Machine-learning estimates, not calculations

Compound	Symmetry	System	Theory	Result
monoclinic HfO2	P21/c	Al occupying one Hf site and a vacancy left by a missing Hf atom side by side	ML-HSE06	binding energy for all-neutral constituents 1.17 eV
α-quartz SiO2	P3221	Cr_i defect with an interstitial Cu atom as its nearest neighbour	ML-predicted HSE06	energy gain upon Cr_i(0) + Cu_i(0) → Cr_i–Cu_i(0) 1.91 eV
4H-SiC	-	complex of Ga on the Si site and a Na_i interstitial	ML-HSE06	pair binding energy at total charge 0 0.67 eV
monoclinic ZrO2	P21/c	substitutional Ba on the Zr sublattice next to a W_Zr substitution	surrogate HSE06	binding energy (positive if they attract) (Fermi level at mid-gap) 1.21 eV
β-Ga2O3	-	complex of Lu substituting for Ga and a V_O vacancy	surrogate HSE06	binding energy when E_F lies at the conduction band's bottom -0.11 eV
wurtzite AlN	-	one Li atom in place of a host Al atom and a vacancy left by a missing Al atom side by side	ML-HSE06	energy lowering upon pairing, Li_Al(-2) + v_Al(-3) → Li_Al–v_Al(-5) -2.38 eV
α-Al2O3	R-3c	nearest-neighbor pair of an extra, interstitial Na atom and Cl in place of one O atom	ML-predicted HSE06	Fermi-level-dependent binding energy at the conduction band's bottom 0.7 eV
germanium	-	C_Ge-W_Ge complex	ML-estimated HSE06	binding energy (positive if they attract) (between neutral defects) 0.46 eV
HfZrO4	Pc	In_Zr-H_i pair, an ordered alloy	estimated HSE06	defect-pair binding energy for In_Zr(0) + H_i(+1) → In_Zr–H_i(+1) 0.16 eV